# Output of a DFT surrogate for real and hypothetical materials

Al₀.₁₂₅In₀.₈₇₅As/GaSb interface (substrate: InP(001)) | ML-HSE06 + spin-orbit coupling (remark: this method failed a lab check) | hole barrier from the first layer into the second -0.8 eV
Cd₀.₃₇₅Hg₀.₆₂₅S/Al₀.₅Ga₀.₅As₀.₆₂₅Sb₀.₃₇₅ interface (substrate: In₀.₂₅Ga₀.₇₅As(001)) | ML-HSE06 + spin-orbit coupling (remark: this method failed a lab check) | hole barrier from the first layer into the second -1.0 eV
Ga₀.₇₅In₀.₂₅As/In₀.₁₈₇₅Ga₀.₈₁₂₅Sb₀.₈₇₅P₀.₁₂₅ interface (substrate: GaAs(110)) | ML-HSE06 + spin-orbit coupling (remark: this method failed a lab check) | hole barrier from the first layer into the second -0.9 eV
Ga₀.₅Al₀.₅N/In₀.₀₆₂₅Al₀.₀₆₂₅Ga₀.₈₇₅N interface (substrate: AlN(0001)) | ML-HSE06 + spin-orbit coupling (remark: this method failed a lab check) | hole barrier from the first layer into the second -0.5 eV
Mg₀.₇₅Zn₀.₂₅S/ZnSe interface (substrate: Ge(110)) | ML-HSE06 + spin-orbit coupling (remark: this method failed a lab check) | hole barrier from the first layer into the second -1.3 eV
In₀.₁₈₇₅Al₀.₀₆₂₅Ga₀.₇₅As/Ga₀.₁₈₇₅In₀.₈₁₂₅As interface (substrate: AlSb(001)) | ML-HSE06 + spin-orbit coupling (remark: this method failed a lab check) | hole barrier from the first layer into the second 0.2 eV
Hg₀.₅₆₂₅Mg₀.₄₃₇₅S₀.₅₆₂₅Te₀.₄₃₇₅/Cd₀.₄₃₇₅Zn₀.₅₆₂₅Se interface (substrate: GaAs(110)) | ML-HSE06 + spin-orbit coupling (remark: this method failed a lab check) | hole barrier from the first layer into the second 0.6 eV
Hg0.5Zn0.5S/AlSb on InP(001) | ML-HSE06 + spin-orbit coupling (remark: this method failed a lab check) | hole barrier from the first layer into the second -1.3 eV
Cd₀.₅Zn₀.₅Se/Ga₀.₀₆₂₅Al₀.₉₃₇₅As interface (substrate: GaAs(001)) | ML-HSE06 + spin-orbit coupling (remark: this method failed a lab check) | hole barrier from the first layer into the second -0.3 eV
Al0.75Ga0.25P/Ge on GaP(001) | ML-HSE06 + spin-orbit coupling (remark: this method failed a lab check) | hole barrier from the first layer into the second -1.8 eV
Al₀.₂₅In₀.₇₅P/Ga₀.₁₈₇₅In₀.₈₁₂₅P interface (substrate: GaP₀.₅Sb₀.₅(001)) | ML-HSE06 + spin-orbit coupling (remark: this method failed a lab check) | hole barrier from the first layer into the second -0.1 eV
Ga₀.₅₆₂₅Al₀.₄₃₇₅As/In₀.₁₂₅Al₀.₅₆₂₅Ga₀.₃₁₂₅P interface (substrate: In₀.₃₇₅Ga₀.₆₂₅As(001)) | ML-HSE06 + spin-orbit coupling (remark: this method failed a lab check) | hole barrier from the first layer into the second 0.3 eV